Surrogate-model predictions

ML-r2SCAN meta-GGA run on Sc3Ni3Ga [Cmcm] finished: Poisson coefficient = 0.361
ML-r2SCAN meta-GGA run on Sr₃Ag₄ [Immm] finished: Poisson coefficient = 0.304
ML-r2SCAN meta-GGA run on Lu₃Cu₁₃Ag₃Au₈ [F-43m] finished: Poisson coefficient = 0.372
ML-r2SCAN meta-GGA run on Sc₃In₄Si₂ [C2/m] finished: Poisson coefficient = 0.297
ML-r2SCAN meta-GGA run on Zr3Cu4Sn2 [P-62m] finished: Poisson coefficient = 0.293
ML-r2SCAN meta-GGA run on Ga₅Pd₄Cu [P4/mmm] finished: Poisson coefficient = 0.407
ML-r2SCAN meta-GGA run on CaZn2Sb2 [I4/mmm] finished: Poisson coefficient = 0.402
ML-r2SCAN meta-GGA run on CaNi₃Zn₂ [P6/mmm] finished: Poisson coefficient = 0.280